# Machine-learning estimates for materials that may not exist

Calculations on CuAl (001) [C2/m] with a Ni3Si (110) [Pm-3m] overlayer with ML-r2SCAN+rVV10 (remark: this method failed a lab check) yield a work of separation of 4.68 J/m².
With ML-DFT (LDA), we obtain for a (21-30)-oriented MnLa surface (space group P6_3/mmc, #194) a work function of 3.06 eV.
With ML-DFT-r2SCAN, we obtain for paired Th-on-Hf and Hf-on-Th antisites in Hf7ThO16 (space group P1, #1) (charge: 0) an energy to exchange two nearby atoms of 0.18 eV.
Calculations on the BeO (10-10) [P6_3mc]/CuFeO2 (01-12) [R-3m] interface with ML-r2SCAN+rVV10 with HSE06 band edges yield a valence offset (film less substrate) of -2.87 eV.
With ML-DFT-r2SCAN, we obtain for a (110)-oriented WMnSrBaO6 surface (space group F-43m, #216) a surface energy of 0.99 J/m².
With ML-r2SCAN with HSE06 band edges, we obtain for ScAg4 on AlGaN2(000-1) (remark: this method failed a lab check) an electron barrier of 1.76 eV.
Calculations on a (001)-oriented Co2YLaGe4 surface (space group Amm2, #38) with ML-DFT-r2SCAN yield a surface energy of 1.25 J/m².
Calculations on a (1-11)-oriented Cd2MgSi3Sb6 surface (space group P-1, #2) with ML-DFT-PBEsol yield a surface energy of 0.50 J/m².
With ML-r2SCAN+rVV10, we obtain for bilayer CrPSe3 (remark: this method failed a lab check) a work of separation of 0.287 J/m².
With ML-r2SCAN+rVV10, we obtain for amorphous Si30.2Y4.9O59N5.8 (remark: a learned potential made the glass) a formation energy of -2.87 eV/atom.
With ML-DFT-r2SCAN, we obtain for amorphous Si37.3Al4.6O11N47 (remark: a learned potential made the glass) a static dielectric constant of 8.1.
With ML-DFT-r2SCAN, we obtain for MoRb2OCl5 (space group I4mm, #107) a hole mass of 8.4 m_e.